# Estimates from a network trained on simulations for materials that may not exist (not calculations)

triclinic NaLaSe2O8 in P-1, no. 2 | ML-DFT (r2SCAN) | ∂E_g/∂p: 43 meV/GPa
monoclinic LaRh3As2 (lanthanum rhodium arsenide) in C2/m, no. 12 | ML-DFT (r2SCAN) | plasma frequency along the direction where it is lowest: 1.42 eV
Rh2ZnIn in P4/mmm | ML-DFT (r2SCAN) | DOS at E_F: 0.291 per eV per atom
orthorhombic AgAlZrSe4 (silver aluminum zirconium selenide) in Imma, no. 74 | ML-r²SCAN+rVV10 and r²SCAN | polaron binding energy E_pol (electron): 19 meV
triclinic LaGd3V4O16 (lanthanum gadolinium vanadium oxide) in P-1, no. 2 | ML-DFT (r2SCAN) | vibrational Helmholtz energy A_vib at 600 K: -48 meV per atom
tetragonal MnBaSb4Te7S in P4_32_12, no. 96 | ML-r²SCAN+rVV10 | ∂E_g/∂p: -79 meV/GPa
trigonal ZnMnSe2 (zinc manganese selenide) in P3m1, no. 156 | ML-DFT (r2SCAN) | Debye characteristic temperature from the first moment of the phonon spectrum: 287 K
orthorhombic InBe3PSe3 in Pmc2_1, no. 26 | ML-hybrid DFT (HSE06) | predicted minimum direct energy gap: 2.80 eV